Within ML-r²SCAN+U, CoAgCa2F8 (Cmmm) is found to have a plasma frequency ωp of 0.63 eV.

YIr2/Ge (100) was studied in ML-r²SCAN with HSE06 band edges (remark: this method failed a lab check), where its Ec − EF at the interface equals 0.38 eV.

Within ML-DFT (r2SCAN), ZnMnSi2N4 (C2) is found to have a clamped-ion permittivity ε∞ computed with the r2SCAN functional of 5.23.

Within ML-DFT (r2SCAN), Mo2LuSbO9 (C2/c) is found to have a bulk modulus B of 49.1 GPa.

Nb2BaSi4O14 (Cmm2) was studied in ML-hybrid DFT (HSE06), where its predicted Eg equals 5.13 eV.

Ba0.5Pb0.5Zr0.5Sn0.5O3/PbZrO3 on SrHfO3(001) was studied in an ML model of a dielectric-dependent hybrid + spin-orbit coupling (remark: this method failed a lab check), where its CBO (PbZrO3 − Ba0.5Pb0.5Zr0.5Sn0.5O3) equals -0.47 eV.

Within ML-hybrid DFT (HSE06), Ta4Sr5O15 (P-3m1) is found to have a static dielectric constant of 52.9.

Within ML-DFT (r2SCAN), a neutral Zn monovacancy in Zn9Ir3La2 (C2/c) (μ_Zn at the Zn-rich limit) is found to have a defect formation enthalpy ΔHf of 1.23 eV.

Within ML-BEEF-vdW, on RPBE's structures, Au5Ag3Ru4(010) surface (Cm) is found to have an OH adsorption energy (BEEF-vdW) of 0.71 eV.

Within ML-r²SCAN+rVV10 with HSE06 band edges, CuPd(110) on Y2O3(110) (bixbyite structure) is found to have an Ec − EF at the interface of 2.82 eV.

Within ML-r²SCAN on a learned potential's paths, O vacancy hopping in RuHf7O16 (P1) (ion charge: -2, path: the easiest) is found to have a migration barrier of 0.89 eV.

Within ML-hybrid DFT (HSE06), Sn3TiLu4Ca4O17 (P-1) is found to have an electronic part of the relative permittivity (εel) of 4.04.